Within ML-r²SCAN, Ba₄CoRu₃Si₄ in P4̄m2 is found to have a Poisson ratio of 0.235.
Within ML-r²SCAN, LiBaBN₂ in P2₁ is found to have a Poisson ratio of 0.298.
Pu₂GaAl in P4/mmm was studied in ML-r²SCAN, where its Poisson ratio equals 0.248.
Within ML-r²SCAN, CaLa₂O₄ in Cmcm is found to have a Poisson ratio of 0.358.